formula; symmetry; functional; remark; result
(100) AuLa2Cs3S4 surface; P21/m; ML-r2SCAN+rVV10; -; E_vac − E_VBM 2.27 eV
Al4BeSc6As2O21; R3m; ML-DFT-r2SCAN; without LO-TO splitting; maximum zone-center phonon frequency (no LO-TO splitting) 876 cm⁻¹